Estimates, from a fitted model

Columns: ML-estimated Debye temperature [K]; ML-estimated linear thermal expansion coefficient [×10⁻⁶ K⁻¹]; ML-estimated volume per atom V₀ [Å^3]
Pt4O5 299 5.8 12.4
Ca2ZnO3 523 13 12.8
MgCuGe 364 18 16.5
PtGaS 316 9 17.1
Sr2Si3Cu 377 13 23
GdCuPb 247 14 23
W7Hf3 (space group P63/mmc) 317 4.9 17.9
Sr2FeIrO6 380 9 12.2
ErNiBN 459 9 11.4
SrCu2 222 20 21
BiInTe3Zn 164 14 32
Sr2BiRuO6 335 10 14.2
Al2Ag2SnS6 241 9 22
CaCuBi0.8Sb0.2 237 18 24
Br7Au 105 35 33
CeGaSi 367 13 22